compound	symmetry	case	method	remark	result
orthorhombic PbScCuSe2S	Cmcm, #63	-	ML-r2SCAN+rVV10	without LO-TO splitting	top optical phonon 301 cm-1
orthorhombic Ni	Pmmm, #47	diffusion of interstitial Ni, path: the easiest	ML-r2SCAN on a learned potential's paths	-	migration barrier 0.13 eV
amorphous As27Ga17Se36Te20	-	-	ML-r2SCAN+D3	a learned potential made the glass	estimated gap without tail states 1.33 eV
tetragonal BeGeSb2	I-42d, #122	(110) surface plane, from the bulk band edges	ML-r2SCAN+rVV10	-	ionization energy 4.72 eV
orthorhombic MgZrO3	Pbam, #55	H interstitial defect	an ML model of the study of a defect (r2SCAN, against HSE06's band edges)	further charges may be stable	defect's formation energy in mid-gap, under the growth that favours it 0.60 eV
monoclinic Sr6Y2Ga4O15	C2, #5	Eu on the Y site, in the growth regime where the defect forms most readily	ML-r2SCAN with HSE06 band edges	further charges may be stable	formation energy with Fermi level in mid gap 0.09 eV
orthorhombic CsLi2AlO3	Ama2, #40	-	ML-r2SCAN meta-GGA	without LO-TO splitting	top optical phonon 780 cm-1
Pm-3m Ca3BiN(110) on I4/mmm Ba2ZrO4(001)	-	-	ML-r2SCAN+rVV10 with HSE06 band edges	-	valence offset (film less substrate) 3.98 eV
Ta-ended TaN(10−11) (tungsten carbide structure) with a Mo(110) overlayer	-	-	ML-r2SCAN+rVV10	this method failed a lab check	work of separation 4.74 J/m²
monoclinic Cd3Ta6O11	C2, #5	-	ML-r2SCAN+rVV10	-	mean electron mass 0.92 m_e
orthorhombic Ca6RhPd5	Cmmm, #65	-	ML-r2SCAN meta-GGA	-	estimated band gap 0.00 eV
amorphous Si18Ga10Te72	-	-	an ML model of a learned potential	-	density 4.77 g/cm³